Estimates, from a fitted model

ML-estimated lattice thermal conductivity [W/(m K)]
TlPr, 2.76
BiSe12, 0.67
Hf2Co12Sb7, 2.68
Tb7Ru6B8, 9.2
ZnGaAsS, 15.6
Lu0.96Nd0.04AuSn, 5.8
CaBa2Sb2, 0.98
InAs0.12Sb0.88, 6.2
Ibam SiSe1.96W0.04, 3.12
In2FP, 4.08
EuCo2Sb2, 3.59
tetragonal CsHSe (I4/m), 0.67
Nb4P3, 13.0
SrCrCd2Sb4, 0.96
MgV(NiSb)2, 3.58
orthorhombic SrPtCu (Pnma), 2.92
B0.1Ga0.9As, 15.2
GePS, 6.3
Mg2VBi2, 2.47
Ca5Al2Bi4.8Sb1.2, 0.97
Ce2EuIn2, 1.98
ZrAsS, 7.4
TaVSe2, 7.5
RuGe0.13Sb2S0.87, 1.72
LiSe, 1.26
Im-3 La0.89Mg4Sb2.404As9.616, 1.61
GaZnAs3Te, 4.02
Cu0.76Ag0.24InTe2, 2.23
orthorhombic EuTe2Cu2 (Pnma), 1.11
Nb0.85SbCo0.6Rh0.4, 3.60
rhombohedral CdCuO2 (R3m), 8.0
CuBiS0.2Se0.8O, 1.21